To the reader: each result here is what a machine-learned model estimates the named functional would give, not a calculation or measurement. Some random noise has been added.

Next is P at a site normally held by Ge adjacent to a single Br atom replacing Ge in SiGe (F-43m) (remark: all defects neutral), where ML-estimated HSE06 puts the defect-pair binding energy at about 0.8 eV.
With the ML-estimated HSE06 functional, the binding energy (drop in energy from two distant neutral defects to one neutral pair) for one C atom in place of a host Ge atom in the first coordination shell of F at an interstitial site in SiGe works out to 1.1 eV.
In the case of the Cr interstitial held at the dopant-decorated vacancy ZnV in germanium, the interstitial binding energy (relative to the existing neutral cluster and a distant neutral interstitial, positive if bound) from ML-estimated HSE06 is 2.8 eV.
Within the ML-estimated HSE06 approximation, the complex binding energy (sum of the two neutral formation energies minus that of the neutral pair) for the nearest-neighbour configuration of substitutional Pt on the Si site and one As atom in place of a host Ge atom in SiGe, ordered as zinc blende (the real alloy is random) takes the value 1.5 eV.
For reference, the ML-estimated HSE06 defect-pair binding energy (all species neutral, positive for attraction) for Ca at a site normally held by Si paired with Cl substituting for Si at nearest-neighbour distance in Si (Fd-3m) is 3.3 eV.
For reference, the ML-estimated HSE06 binding energy (energy released when two neutral defects form a neutral pair) for a defect pair in Ge (Fd-3m) with an extra vanadium atom between lattice sites next to a substitutional W atom is 2.3 eV.
